Estimates for ideal, clean interfaces

formula  method  remark  result
cubic V₃Sb(100)/tetragonal FePt(100) stack  ML-r²SCAN+rVV10  -  interface separation energy 4.51 J m⁻²
Pmn21 AgCd2GaS4(100) on P21/c ZrO2(11-1)  ML-r²SCAN+rVV10  -  interface separation energy 0.71 J m⁻²
γ′-Cu₃Al(001)/tetragonal TiAl(101) stack  ML-r²SCAN+rVV10  -  interface separation energy 3.4 J m⁻²
I4/mmm WSi2(101) on I4/mcm Hf2Si(101)  ML-r²SCAN+rVV10  -  interface separation energy 3.91 J m⁻²
orthorhombic Mo₂C(010)/C40 TaGe₂(101̄1) stack  ML-r²SCAN+rVV10  -  interface separation energy 3.75 J m⁻²
NiAl(110) on top of B-terminated Ta₂B(001) (CuAl2 structure)  ML-r²SCAN+rVV10  this method has passed no lab check, and failed one on pairs that react  work of interfacial separation per unit area 3.59 J m⁻²
cubic FeRh(110)/orthorhombic As₂O₅(100) stack  ML-r²SCAN+rVV10  this method failed a lab check: work of separation  interface separation energy 2.8 J m⁻²
hexagonal HfB₂(112̄0)/cubic ScSe(100) stack  ML-r²SCAN+rVV10  -  interface separation energy 2.35 J m⁻²